{"formula": "CaF₂(110)/UO₃(100) interface", "xc": "ML-r2SCAN+rVV10 with HSE06 band edges", "conduction band discontinuity ΔEc (positive if higher in CaF₂) [eV]": 4.05}
{"formula": "hexagonal MgFe₈Ni₁₀Pt₅", "sg": "P6₃/mmc, no. 194", "xc": "ML-r2SCAN", "vib. free energy (100 K) [meV per atom]": 31.6}
{"formula": "Pb(111)/calcium hexaboride-type LaB₆(111) interface", "xc": "ML-r2SCAN+rVV10", "interfacial separation [Å]": 2.57}
{"formula": "orthorhombic ordered ErCdMo₀.₅W₀.₅O₅", "sg": "Cmcm, no. 63", "xc": "ML-r2SCAN shifted to the HSE06 gap", "refractive index extrapolated to infinite wavelength": 2.24}
{"formula": "hexagonal Sc₆PdIn₂", "sg": "P6̄2m, no. 189", "xc": "ML-r2SCAN", "cohesive energy per atom [eV atom⁻¹]": 4.18}
{"formula": "cubic Y₄IrAg", "sg": "F4̄3m, no. 216", "xc": "ML-r2SCAN", "crystallographic density Dx [g cm⁻³]": 7.11}
{"formula": "hexagonal Mg₂Ru₃O₈", "sg": "P6₃mc, no. 186", "case": "(101̄3) face, from the bulk band edges", "xc": "ML-HSE06", "electron affinity χ [eV]": 4.51}
{"formula": "rhombohedral Cu₂ZnMo₂O₈", "sg": "R3, no. 146", "xc": "ML-r2SCAN", "TD derived from the average phonon frequency [K]": 642}